Estimates for ideal, clean interfaces

Pm3̄m HfRu(111) grown on P3̄m1 tantalum hemicarbide (0001)
functional: surrogate r2SCAN+rVV10
interfacial work of separation: 5.01 J/m²

P6₃/mmc vanadium aluminum carbide (0001) grown on Pm3̄m PrCd(111)
functional: surrogate r2SCAN+rVV10
interfacial work of separation: 2.8 J/m²

Fm-3m PbTe(111) on I4/mmm Pr2O2Te(101)
functional: surrogate r2SCAN+rVV10
interfacial work of separation: 0.58 J/m²

P4/mmm Sr₂Nb₅O₉(001) grown on Pm3̄m lanthanum aluminate (110)
functional: surrogate r2SCAN+rVV10
remark: this method failed a lab check: work of separation
interfacial work of separation: 1.38 J/m²